Ba$_{2}$AgAu$_{2}$ (space group C2/m)
functional: ML-DFT-r2SCAN
predicted VBM–CBM gap: 0.00 eV

FeCuSnClO$_{2}$ (space group Pna2$_{1}$)
functional: ML-r²SCAN+U+rVV10
predicted VBM–CBM gap: 1.59 eV